Surrogate-model predictions

At the ML-estimated r²SCAN+rVV10 level, PdSi (111) (Pnma)/HfRu (110) (Pm-3m) shows a work per unit area to separate the interface into two free surfaces of 3.9 J m-2.

At the ML-estimated r²SCAN+rVV10 level, CaP (10-10) (P-62m)/ZnSiAs2 (110) (I-42d) shows a work per unit area to separate the interface into two free surfaces of 1.23 J m-2.

At the ML-estimated r²SCAN+rVV10 level, ZrW2 (100) (Fd-3m)/Cu3TaSe4 (100) (P-43m) (remark: this method failed a lab check: work of separation) shows a work per unit area to separate the interface into two free surfaces of 2.2 J m-2.

At the ML-estimated r²SCAN+rVV10 level, YB2 (10-10) (P6/mmm)/NbAu2 (10-11) (P6/mmm) shows a work per unit area to separate the interface into two free surfaces of 3.94 J m-2.